Approximate values from a learned model for real and hypothetical materials (not simulated directly).

Compound  Symmetry  System  Functional  Remark  Valence band maximum below the vacuum level [eV]
orthorhombic HfNd2BO2N3(121) surface  Pnma  from the bulk band edges  ML-r2SCAN  4f levels left out  4.5